These calculated values have been blurred a little, so none is exact.

With the approximate HSE functional, the interfacial segregation energy relative to bulk GaAs for B substituting for Al or Ga at the Al0.5Ga0.5As/GaAs(001) interface (sheet concentration of 1.56×10¹⁴ atoms/cm²) works out to about -0.04 eV.
With the approximate r²SCAN functional, the segregation energy per point defect for the Cu Σ11(113) grain boundary with O at interstitial site 1 and C substituted at the loose site works out to about -0.84 eV.
[approximate r2SCAN (VASP, on a learned potential's structure, cutoff ev: 450, mesh ang: 32)] The segregation energy per point defect for a Σ3(112) grain boundary in Cu with S at both interstitial site 1 and the tight substitutional site is about -0.43 eV.
Approximate HSE | a Zn–vacancy defect pair (Zn_{Cu}–V_{O}) in cuprite (Cu2O) | (0/-) level relative to the valence band maximum | 1.65 eV
The E_seg,min obtained with approximate r²SCAN for the Au host with Cr solute at T = 800 K is -0.3 eV.
For the (+/2-) level relative to the valence band maximum for a C–Zr defect pair (C_{O}–Zr_{Hf}) in o-HfO2 (Pca21), the approximate r²SCAN value is about 2.51 eV.
We consider a vertical SnS/CdPSe3 heterostructure of monolayers (remark: this method failed a lab check: barrier for holes), for which the approximate r2SCAN+rVV10 with HSE06 band edges VBM of CdPSe3 relative to SnS is about -1.04 eV.
